At the ML-r²SCAN+rVV10 with HSE06 band edges level, a ZrTe2 contact to monolayer ZrNCl (remark: this method failed a lab check) shows an n-SBH of 0.40 eV.
According to ML-r²SCAN+rVV10 with HSE06 band edges, monolayer WSi2N4 on IrTe2 (remark: this method failed a lab check) has an n-SBH of 1.99 eV.